Surrogate-model predictions

Compound  Theory  Work of separation [J/m²]
hexagonal Mg(10-11) on top of orthorhombic BaAg2(112)  ML-predicted r²SCAN+rVV10  1.33